Predictions of a model fitted to DFT for real and hypothetical materials

bilayer of ScHCl by ML-r2SCAN+rVV10 (remark: this method failed a lab check) → interlayer separation energy 0.232 J m⁻²
Sr2Ca5Ni2 (Cmce) by ML-r2SCAN → G 9.8 GPa